Rough figures, taken from calculations and perturbed at random

polar orthorhombic HfO2, C substituting for O immediately neighbouring Si at a site normally held by Hf | approximate HSE06 | neutral binding energy 2.08 eV
α-quartz SiO2, C on Si's site next to a vacancy of Si | approximate HSE06 (remark: C_Si–v_Si(0) may not be converged; C_Si–v_Si can rearrange into a lower defect) | binding energy for E_F pinned at mid-gap 0.64 eV
monoclinic ZrO2 (P21/c), nearest-neighbor pair of tantalum replacing a zirconium atom and magnesium in place of one zirconium atom | approximate HSE06 (remark: the host may rearrange around Mg_Zr–Ta_Zr(+2); the host may rearrange around Mg_Zr(+1)) | fixed-charge binding energy (q = +2) 0.63 eV